{"formula": "CoAl (110) on Sn-ended SrSnO₃ (010) (orthorhombic perovskite type)", "xc": "ML-r2SCAN+rVV10 with HSE06 band edges", "electron barrier [eV]": 0.57}
{"formula": "GaAs/In₀.₅₆₂₅Al₀.₁₂₅Ga₀.₃₁₂₅P heterojunction on a (001) GaAs substrate", "xc": "ML-HSE06 with spin–orbit coupling", "remark": "this method failed a lab check", "hole barrier from the first layer into the second [eV]": 0.51}
{"formula": "Ge₁₃As₂₃Se₂₆S₃₈ glass", "xc": "ML-r2SCAN", "remark": "a learned potential made the glass", "static dielectric constant": 8.0}
{"formula": "Cl4 In1 N1 S2", "sg": "Pnma", "xc": "ML-r2SCAN+rVV10", "hole mass [m_e]": 6.2}
{"formula": "Al3 Cu4 Zn1(110) surface", "sg": "Pmma", "xc": "ML-r2SCAN", "work function [eV]": 4.58}
{"formula": "YGa2 on H-terminated diamond(001)", "xc": "ML-r2SCAN with HSE06 band edges", "remark": "this method failed a lab check", "electron barrier [eV]": 4.07}
{"formula": "fcc Rh", "case": "single cobalt impurity atom", "xc": "ML-r2SCAN", "heat of solution from its element [eV]": 0.16}
{"formula": "YZn/ZnS (110) interface", "xc": "ML-r2SCAN with HSE06 band edges", "remark": "this method failed a lab check", "electron barrier [eV]": 0.86}